These calculated values have been blurred a little, so none is exact.

In the case of a complex of a C interstitial defect and an O interstitial defect in silicon, the (+1/0) charge transition level above the VBM from approximate HSE is 0.47 eV.
Using approximate HSE, we find that the (+4/+2) charge transition level above the VBM for interstitial N next to interstitial N in monoclinic HfO2 (P21/c) is 1.11 eV.
For C on Si's site next to Pt on Si's site in diamond cubic Si (Fd-3m), the approximate HSE binding energy Eb for neutral pair from neutral constituents (isolated defects minus complex) is 0.94 eV.
When a Σ11(113) grain boundary in Rh with H in hole 1 and H in hole 2 is treated with approximate LDA (Quantum ESPRESSO, on a learned potential's structure, mesh ang: 32), the grain boundary segregation energy per defect is about -0.12 eV.
The approximate r2SCAN+rVV10 with HSE06 band edges result for the valence band lineup (HfNBr measured from MgBr2) of a MgBr2/HfNBr van der Waals heterostructure (remark: this method failed a lab check: barrier for holes) is about 0.89 eV.
With approximate r2SCAN+rVV10 with HSE06 band edges, the valence band lineup (PtS2 measured from SnS2) for a SnS2/PtS2 van der Waals heterostructure (remark: this method failed a lab check: barrier for holes) is 0.77 eV.
Result for Si on C's site next to vanadium (V, which isn't a vacancy) on Si's site in 4H-SiC (P63mc), approximate HSE level, binding energy Eb for neutral pair from neutral constituents (isolated defects minus complex): about 0.62 eV.
Question: For F on O's site next to S on O's site in wurtzite ZnO (P63mc), what is the binding energy Eb for (F_O-S_O)[+1] formed from F_O[+1] + S_O[0] (isolated defects minus complex) in approximate PBE0? Answer: about -0.34 eV.
Turning to F on O's site next to F on O's site in theta-Al2O3 (C2/m), the approximate HSE binding energy Eb for neutral pair from neutral constituents (isolated defects minus complex) amounts to 1.2 eV.
